Within ML-DFT-r2SCAN, the zirconium silver silicide ZrAgSi<sub>2</sub> (space group No. 129) is found to have an interband ε<sub>2</sub> at 1.5 eV of 26.2. the Mo-Cu-Pd compound MoCuPd<sub>4</sub> (space group No. 10) was studied in ML-DFT-r2SCAN, where its interband ε<sub>2</sub> at 1.5 eV equals 38.5. Within ML-DFT-r2SCAN, Y2Rh3Zn (space group R-3m) is found to have an interband ε<sub>2</sub> at 1.5 eV of 27.4. the niobium molybdenum germanide NbMoGe<sub>4</sub> (space group No. 12) was studied in ML-DFT-r2SCAN, where its interband ε<sub>2</sub> at 1.5 eV equals 21.3.